Learned estimates of DFT results for real and hypothetical materials.

single-layer Sb₂Te₃/TiTe₂ interface / ML-r²SCAN+rVV10 with HSE06 band edges (remark: this method failed a lab check) / electron barrier 0.39 eV